Surrogate-model predictions

Calculations on a cubic LaCd(111)/rhombohedral Bi4Se3(0001) junction with estimated r2SCAN+rVV10 yield an ideal work of separation (W_sep) of 2.55 J m⁻².
Calculations on I4/m Nb4N5(100) on P63mc CdSe(10-10) with estimated r2SCAN+rVV10 (remark: this method failed a lab check: work of separation) yield an ideal work of separation (W_sep) of 1.24 J m⁻².
Calculations on an AuCu3-type TmIn3(100)/cubic BaF2(110) junction with estimated r2SCAN+rVV10 (remark: this method failed a lab check: work of separation) yield an ideal work of separation (W_sep) of 0.7 J m⁻².
Calculations on a hcp Lu(10-11)/hexagonal Zr(10-11) junction with estimated r2SCAN+rVV10 yield an ideal work of separation (W_sep) of 2.96 J m⁻².
With estimated r2SCAN+rVV10, we obtain for a tetragonal TaAs(101)/orthorhombic Zn2SnO4(100) [spinel (110)] junction (remark: this method failed a lab check: work of separation) an ideal work of separation (W_sep) of 2.55 J m⁻².
With estimated r2SCAN+rVV10, we obtain for a cubic PtAl(110)/CsCl-type PrHg(110) junction an ideal work of separation (W_sep) of 2.74 J m⁻².
With estimated r2SCAN+rVV10, we obtain for Pnma GdScO3(100) on R-3m AgScO2(0001) an ideal work of separation (W_sep) of 0.99 J m⁻².
With estimated r2SCAN+rVV10, we obtain for a tetragonal Nb5Ge3(211)/bcc Li(100) junction an ideal work of separation (W_sep) of 1.9 J m⁻².
With estimated r2SCAN+rVV10, we obtain for an orthorhombic Pt2Ge3(100)/zircon-type TbVO4(110) junction (remark: this method failed a lab check: work of separation) an ideal work of separation (W_sep) of 1.04 J m⁻².
With estimated r2SCAN+rVV10, we obtain for Pnma FeB(210) on Fm-3m Cu(100) an ideal work of separation (W_sep) of 2.98 J m⁻².
Calculations on an α-V2C(010)/orthorhombic Ni3B(001) junction with estimated r2SCAN+rVV10 yield an ideal work of separation (W_sep) of 5.48 J m⁻².
Calculations on a hexagonal Ru7B3(0001)/fcc Rh(111) junction with estimated r2SCAN+rVV10 yield an ideal work of separation (W_sep) of 4.92 J m⁻².